{"compound": "Ba₃CaO₈Ti₂", "space_group": "P-3m1", "method": "ML-HSE06", "refractive index (RI)": 1.87}
{"compound": "Ba₂LaNbO₆", "space_group": "Fm-3m", "method": "ML-HSE06", "refractive index (RI)": 2.05}